Approximate values from a learned model for known or invented materials (not first-principles results)

We ran ML-r²SCAN+rVV10 with HSE06 band edges on Fm-3m PaN(110) on Pbca HfO2(001) (remark: this method failed a lab check) and found that its n-type Schottky barrier is 1.23 eV.
We ran ML-r²SCAN+rVV10 with HSE06 band edges on I4/mcm Ta2Ni(101)/R-3m NaLuS2(10-14) (remark: this method failed a lab check) and found that its n-type Schottky barrier is 0.57 eV.
We ran ML-r²SCAN+rVV10 on bilayer TiTaTe4 (remark: this method failed a lab check) and found that its work of separation is 0.362 J/m².
We ran ML-r2SCAN meta-GGA on Ti18.9La10.6Ta4.8O65.7 glass (remark: a learned potential made the glass) and found that its static dielectric constant ε0 is 25.9.
When NiCd [R-3m] is calculated with ML-r2SCAN meta-GGA, the shear modulus is 42.2 GPa.
We ran ML-r2SCAN meta-GGA on ZrIr2 deposited on Ga2AsP(001) and found that its interfacial energy γ is 0.67 J/m².
We ran ML-r2SCAN meta-GGA on a stack with a mixed oxide of dysprosium (50%) and tungsten (50%) between amorphous SiO2 and amorphous HfO2 (remark: a learned potential made the glass; this method failed a lab check; the HfO2 is largely crystalline) and found that its threshold voltage shift ΔVth is -0.214 V.
We ran ML-r²SCAN+rVV10 on Si16.7K15.5Nb7.6O60.2 glass (remark: a learned potential made the glass) and found that its dens. is 2.77 g/cm^3.
When substitutional Ba on the Rb site in RbAg2VS4 [Ama2, no. 40] is calculated with ML-r²SCAN with HSE06 band edges (remark: further charges may be stable), the E(0/+1) - E_VBM is 1.27 eV.
We ran ML-r2SCAN meta-GGA on Zr20.8P8.1Al3.6O67.4 glass (remark: a learned potential made the glass) and found that its static dielectric constant ε0 is 14.8.
When amorphous B60Na32Al8 oxide is calculated with ML-r²SCAN with HSE06's shift (remark: a learned potential made the glass; this method failed a lab check), the estimated E_Tauc is 6.64 eV.
When Si–Al–Zr–O–N glass (24.4 at.% Si, 13 at.% Al, 3.3 at.% Zr, 28.5 at.% O and 30.9 at.% N) is calculated with ML-r2SCAN meta-GGA (remark: a learned potential made the glass), the static dielectric constant ε0 is 9.0.
When P4/nmm HfSiS(001) on Cmcm YGe3(010) is calculated with ML-r²SCAN+rVV10 (remark: this method failed a lab check), the work of separation is 1.53 J/m².
We ran ML-r²SCAN+rVV10 on a (100)-oriented MgS surface [P42/mnm, no. 136] and found that its IP is 6.66 eV.
When a vacancy on the Cu sublattice in La3Cu3Sb4 [I-43d, no. 220] (growth conditions most conducive to defect formation) is calculated with ML-r²SCAN with HSE06 band edges (remark: further charges may be stable), the formation energy (EF = Eg/2) is 0.13 eV.
We ran ML-r²SCAN+D3 on SiAsTeSe glass (atomic ratio Si:As:Te:Se = 16:9:66:9) (remark: a learned potential made the glass) and found that its estimated bandgap energy with band tails omitted is 1.15 eV.